Crystal, Symmetry, System, Functional, Remark, Result
"Ni-Ti-B metallic glass (29 at.% Ti and 7 at.% B, balance Ni)", -, -, ML-DFT (r2SCAN), a learned potential made the glass, mass density (ρ) 7.38 g/cm^3
LiY27B53 (30-31) surface, P-6m2, -, ML-RPBE, -, E_ads(H) from RPBE -1.10 eV
ZnSi3As4Ru4, P-42m, -, ML-DFT (r2SCAN), -, bulk modulus B0 176 GPa
a-Si29.5Y6.4La1.5O46.4N16.3, -, -, ML-hybrid DFT (HSE06), a learned potential made the glass, estimated Eg including tail states 4.66 eV
TaGaB4, P6_3/mmc, -, "ML-r²SCAN, from the Fermi surface", -, mean free-carrier plasma frequency ωpl 5.09 eV
interface between Rh(001) and WB(112), -, -, ML-r²SCAN+rVV10, this method failed a lab check, ideal work of separation 5.11 J m⁻²
Al2VO4(SbO4), Pmc2_1, -, ML-DFT (r2SCAN), -, estimated bandgap 2.34 eV
KTaO3/Ba0.5Pb0.5TiO3 on KTaO3(001), -, -, an ML model of a dielectric-dependent hybrid with spin–orbit coupling, this method failed a lab check, valence band offset ΔEv (positive if lower in Ba0.5Pb0.5TiO3) -0.95 eV
Nb(110) on ScN(001) (rock salt structure), -, -, ML-r²SCAN+rVV10 with HSE06 band edges, -, n-type Schottky barrier height -0.43 eV
TaNi2TeSe, Pnma, "neutral tantalum monovacancy, Ta-rich", ML-r²SCAN+rVV10, -, energy of formation 3.13 eV
a-Si-K-B-O (cation ratio Si:K:B = 47:37:16), -, -, ML-r²SCAN+rVV10, a learned potential made the glass, formation energy relative to the pure elements -2.72 eV/atom
monolayer GaS on Pd(110), -, -, ML-r²SCAN+rVV10, -, work of adhesion W_adh for rigid separation 1.31 J m⁻²